# Machine-learning estimates for possibly hypothetical materials

Task: estimate the ML-DFT-r2SCAN result for hexagonal TbScO3 (space group #185) (at 300 K).
Answer: κL (isotopically pure) 10.6 W m⁻¹ K⁻¹

Q: What does ML-DFT-r2SCAN give for double perovskite LiLa2RuO6 (at 300 K)?
A: The κL (isotopically pure) is 3.11 W m⁻¹ K⁻¹.

Task: estimate the ML-DFT-r2SCAN result for orthorhombic K3TlCd2Si2Se8 (space group #16) (temperature: 300).
Answer: directionally averaged lattice thermal conductivity κl at 300 K for a monoisotopic composition (Peierls–Boltzmann equation, r2SCAN) 0.40 W m⁻¹ K⁻¹

Q: What does ML-DFT-r2SCAN give for tetragonal SrNb2O6 (space group #141) (at 300 K)?
A: The κL (isotopically pure) is 4.7 W m⁻¹ K⁻¹.

Task: estimate the ML-r2SCAN+U result for rhombohedral TlNiO2 (space group #161) (at 300 K).
Answer: κL (isotopically pure) 2.64 W m⁻¹ K⁻¹

Q: What does ML-DFT-r2SCAN give for monoclinic Er2CdO4 (space group #12) (at 300 K)?
A: The κL (isotopically pure) is 4.5 W m⁻¹ K⁻¹.

Q: What does ML-DFT-r2SCAN give for orthorhombic CuCd2ZnO4 (space group #74)?
A: The directionally averaged lattice thermal conductivity κl at 300 K for a monoisotopic composition (Peierls–Boltzmann equation, r2SCAN) is 5.3 W m⁻¹ K⁻¹.

Task: estimate the ML-r2SCAN+U result for monoclinic La2NiO5 (space group #7) (at 300 K).
Answer: κL (isotopically pure) 2.84 W m⁻¹ K⁻¹

Q: What does ML-DFT-r2SCAN give for YMo2N5 (space group P21/c) (temperature: 300)?
A: The directionally averaged lattice thermal conductivity κl at 300 K for a monoisotopic composition (Peierls–Boltzmann equation, r2SCAN) is 4.4 W m⁻¹ K⁻¹.

Task: estimate the ML-DFT-r2SCAN result for orthorhombic LiBaSnF7 (space group #19) (at 300 K).
Answer: κL (isotopically pure) 1.00 W m⁻¹ K⁻¹

Q: What does ML-DFT-r2SCAN give for Ta4TiMn6Tl2O19 (space group P-1) (at 300 K)?
A: The κL (isotopically pure) is 1.28 W m⁻¹ K⁻¹.

Q: What does ML-r2SCAN+rVV10 give for triclinic ZnAl2Te2Se2 (space group #1) (at 300 K)?
A: The κL (isotopically pure) is 7.8 W m⁻¹ K⁻¹.

Task: estimate the ML-DFT-r2SCAN result for La2Al2V3N9 (space group P1) (at 300 K).
Answer: κL (isotopically pure) 4.5 W m⁻¹ K⁻¹

Q: What does ML-r2SCAN+rVV10 give for tetragonal Al2HfS5 (space group #141) (temperature: 300)?
A: The directionally averaged lattice thermal conductivity κl at 300 K for a monoisotopic composition (Peierls–Boltzmann equation, r2SCAN) is 4.5 W m⁻¹ K⁻¹.

Q: What does ML-DFT-r2SCAN give for monoclinic MgNb2O4 (space group #6)?
A: The directionally averaged lattice thermal conductivity κl at 300 K for a monoisotopic composition (Peierls–Boltzmann equation, r2SCAN) is 25.2 W m⁻¹ K⁻¹.

Task: estimate the ML-r2SCAN+rVV10 result for triclinic Ge2B2TeSe (space group #2) (at 300 K).
Answer: κL (isotopically pure) 22.6 W m⁻¹ K⁻¹

Q: What does ML-DFT-r2SCAN give for monoclinic SrCdF4 (space group #5) (at 300 K)?
A: The κL (isotopically pure) is 2.21 W m⁻¹ K⁻¹.

Task: estimate the ML-DFT-r2SCAN result for tetragonal HfOS (space group #129).
Answer: directionally averaged lattice thermal conductivity κl at 300 K for a monoisotopic composition (Peierls–Boltzmann equation, r2SCAN) 13.6 W m⁻¹ K⁻¹

Task: estimate the ML-r2SCAN+rVV10 result for trigonal MgBeMo2N4 (space group #156).
Answer: directionally averaged lattice thermal conductivity κl at 300 K for a monoisotopic composition (Peierls–Boltzmann equation, r2SCAN) 34 W m⁻¹ K⁻¹

Task: estimate the ML-r2SCAN+U result for tetragonal CoTlF6 (space group #137) (at 300 K).
Answer: κL (isotopically pure) 2.34 W m⁻¹ K⁻¹

Q: What does ML-r2SCAN+rVV10 give for orthorhombic Zn3Sn2P4Po (space group #36)?
A: The directionally averaged lattice thermal conductivity κl at 300 K for a monoisotopic composition (Peierls–Boltzmann equation, r2SCAN) is 8.7 W m⁻¹ K⁻¹.

Q: What does ML-DFT-r2SCAN give for orthorhombic BaGa2O4 (space group #40) (at 300 K)?
A: The κL (isotopically pure) is 1.16 W m⁻¹ K⁻¹.

Task: estimate the ML-r2SCAN+rVV10 result for rhombohedral BiSbTe2O (space group #160) (at 300 K).
Answer: κL (isotopically pure) 1.55 W m⁻¹ K⁻¹

Q: What does ML-r2SCAN+U give for cubic Pb2MnWO6 (space group #225) (at 300 K)?
A: The κL (isotopically pure) is 1.66 W m⁻¹ K⁻¹.

Task: estimate the ML-DFT-r2SCAN result for M-LiTa3O8 (at 300 K).
Answer: κL (isotopically pure) 3.3 W m⁻¹ K⁻¹

Task: estimate the ML-r2SCAN+U result for monoclinic Sr3ZnMgO6 (space group #15) (at 300 K).
Answer: κL (isotopically pure) 3.5 W m⁻¹ K⁻¹

Q: What does ML-DFT-r2SCAN give for tetragonal B2AsN (space group #122)?
A: The directionally averaged lattice thermal conductivity κl at 300 K for a monoisotopic composition (Peierls–Boltzmann equation, r2SCAN) is 170 W m⁻¹ K⁻¹.

Q: What does ML-DFT-r2SCAN give for monoclinic CsSc(CO3)2 (space group #15) (at 300 K)?
A: The κL (isotopically pure) is 1.38 W m⁻¹ K⁻¹.

Task: estimate the ML-DFT-r2SCAN result for SrCuSbOTe2 (space group P21/m) (at 300 K).
Answer: κL (isotopically pure) 0.88 W m⁻¹ K⁻¹

Task: estimate the ML-DFT-r2SCAN result for rhombohedral BeF3 (space group #167) (at 300 K).
Answer: κL (isotopically pure) 5.5 W m⁻¹ K⁻¹

Task: estimate the ML-DFT-r2SCAN result for monoclinic BaCaMnSbO6 (space group #11) (at 300 K).
Answer: κL (isotopically pure) 3.4 W m⁻¹ K⁻¹

Q: What does ML-DFT-r2SCAN give for rhombohedral ZnSiS3 (space group #148) (at 300 K)?
A: The κL (isotopically pure) is 4.4 W m⁻¹ K⁻¹.